Machine-learning estimates, not calculations

compound & functional & remark & work of separation [J/m²] \\
\hline
ScB$_2$(10$\bar{1}$1) deposited on Na$_2$HgO$_2$(110) & estimated r2SCAN+rVV10 & this method failed a lab check: work of separation & 3.56 \\
Mo$_3$Al$_2$C(110) deposited on Ni(110) & estimated r2SCAN+rVV10 & - & 4.53 \\
R-3c Ga2O3(01-12) on C2/c Ta2O5(100) & estimated r2SCAN+rVV10 & - & 2.93 \\
Fm-3m ThN(100) on Cmmm Nb5B6(010) & estimated r2SCAN+rVV10 & - & 2.49 \\
TaN(11$\bar{2}$0) [P$\bar{6}$m2] deposited on TiO$_2$(110) [P4$_2$/mnm] & estimated r2SCAN+rVV10 & this method failed a lab check: work of separation & 2.32 \\
Ti$_8$C$_5$(01$\bar{1}$2) deposited on ScGe$_2$(010) & estimated r2SCAN+rVV10 & - & 2.75 \\
V$_2$C(110) deposited on ScB$_{12}$(110) & estimated r2SCAN+rVV10 & - & 6.65 \\
PrH$_2$(110) deposited on LaRu$_2$(110) & estimated r2SCAN+rVV10 & - & 2.65 \\
LaZn$_5$(10$\bar{1}$0) deposited on Nb(110) & estimated r2SCAN+rVV10 & - & 3.08 \\
LiZn(100) deposited on PdP$_2$O$_6$(010) & estimated r2SCAN+rVV10 & this method failed a lab check: work of separation & 1.37 \\
P4/ncc Sr3SiO5(100) on Cmcm InPO4(010) & estimated r2SCAN+rVV10 & - & 1.11 \\
BaZrO$_3$(100) deposited on SrMg$_2$Sb$_2$(0001) & estimated r2SCAN+rVV10 & - & 1.29 \\
Ce(001) on Hf-ended SrHfO3(010) (orthorhombic perovskite structure) & estimated r2SCAN+rVV10 & this method failed a lab check: a work of adhesion's change between two substrates & 1.75 \\
Cs$_2$SnCl$_6$(111) deposited on ZrSe$_2$(0001) & estimated r2SCAN+rVV10 & - & 0.23 \\
P63/mmc Pt2Si3(0001) on Cmcm YGe(111) & estimated r2SCAN+rVV10 & - & 2.27 \\
NdPt$_2$(110) deposited on Li(110) & estimated r2SCAN+rVV10 & - & 2.37 \\
BaHCl(101) deposited on tetragonal BaTiO$_3$(210) & estimated r2SCAN+rVV10 & - & 1.03 \\
P63mc MoN(11-20) on Pbam Ca2SnO4(010) & estimated r2SCAN+rVV10 & this method failed a lab check: work of separation & 2.2 \\
RbLuSe$_2$(11$\bar{2}$0) deposited on ThO$_2$(111) & estimated r2SCAN+rVV10 & - & 0.72 \\
Li(110) on Nb$_2$C(0001) & estimated r2SCAN+rVV10 & this method has passed no lab check, and failed one on pairs that react & 2.29 \\
Pbcn V2C(111) on R-3m NaTlO2(10-14) & estimated r2SCAN+rVV10 & this method failed a lab check: work of separation & 3.31 \\
BaI$_2$(100) deposited on Ba$_2$ZrS$_4$(001) & estimated r2SCAN+rVV10 & - & 0.38 \\
PbBrF(001) deposited on LaCuO$_2$(01$\bar{1}$2) & estimated r2SCAN+rVV10 & - & 0.33 \\
Zr$_2$Si(001) deposited on WSi$_2$(001) & estimated r2SCAN+rVV10 & - & 4.39 \\
Ag(111) deposited on Sr$_3$GaN$_3$(0001) & estimated r2SCAN+rVV10 & this method failed a lab check: work of separation & 1.13 \\
Pm-3m LaPb3(111) on Fm-3m Ni(111) & estimated r2SCAN+rVV10 & - & 2.63 \\
Ni$_3$S$_2$(10$\bar{1}$1) deposited on SrHg(110) & estimated r2SCAN+rVV10 & - & 1.63 \\
Au(111) deposited on SrRuO$_3$(100) & estimated r2SCAN+rVV10 & - & 1.57 \\
Fd-3m ZrW2(110) on I-42d CuAlS2(110) & estimated r2SCAN+rVV10 & this method failed a lab check: work of separation & 2.78 \\
F-43m AlSb(110) on Pnma MgB4(101) & estimated r2SCAN+rVV10 & - & 1.47 \\
Cu(100) deposited on TiTc(111) & estimated r2SCAN+rVV10 & - & 3.36 \\
HgIn(01$\bar{1}$2) deposited on Mo$_3$Te$_4$(10$\bar{1}$1) & estimated r2SCAN+rVV10 & - & 0.85 \\